Surrogate-model predictions

hexagonal YCu₅(0001)/trigonal CaCd₂P₂(0001) stack | estimated r2SCAN+rVV10 (remark: this method failed a lab check: work of separation) | W_sep 1.6 J/m^2
orthorhombic Cu₃Sn(001)/tetragonal V₅Si₃(110) stack | estimated r2SCAN+rVV10 | W_sep 3.1 J/m^2
cubic InSb(110)/hexagonal BeO(112̄0) stack | estimated r2SCAN+rVV10 | W_sep 0.3 J/m^2
cubic Mo₃Si(100)/hexagonal Pt₂Ge(101̄1) stack | estimated r2SCAN+rVV10 | W_sep 4.2 J/m^2
Fddd TiGe2(010) on Fm-3m VH2(111) | estimated r2SCAN+rVV10 | W_sep 2.3 J/m^2
orthorhombic InOF(100)/cubic CdF₂(110) stack | estimated r2SCAN+rVV10 | W_sep 1.1 J/m^2
Sc(0001) on RuB2(110) (ruthenium diboride structure) | estimated r2SCAN+rVV10 (remark: this method has passed no lab check, and failed one on pairs that react) | W_sep 4.8 J/m^2
trigonal Se(101̄0)/tetragonal TeO₂(101) stack | estimated r2SCAN+rVV10 | W_sep 0.3 J/m^2
trigonal ThCu₂P₂(101̄1)/rhombohedral LaCuO₂(011̄2) stack | estimated r2SCAN+rVV10 | W_sep 1.2 J/m^2
orthorhombic Co₂Si(100)/rhombohedral Pd₂₀Te₇(112̄0) stack | estimated r2SCAN+rVV10 | W_sep 3.2 J/m^2
I41/amd Mo2N(001) on Pnnm RuAs2(101) | estimated r2SCAN+rVV10 (remark: this method failed a lab check: work of separation) | W_sep 3 J/m^2
tetragonal PdHg(101)/hexagonal Re(0001) stack | estimated r2SCAN+rVV10 | W_sep 3.2 J/m^2
cubic RbBr(100)/tetragonal SnO₂(100) stack | estimated r2SCAN+rVV10 | W_sep 0.4 J/m^2
Pnma NiSi(011) on P-31c Ti3O(10-10) | estimated r2SCAN+rVV10 | W_sep 3.8 J/m^2
body-centered tetragonal In(001)/hexagonal Pm(0001) stack | estimated r2SCAN+rVV10 | W_sep 2.1 J/m^2
I4/mmm In(101) on Cc Ga2S3(010) | estimated r2SCAN+rVV10 (remark: this method failed a lab check: work of separation) | W_sep 0.6 J/m^2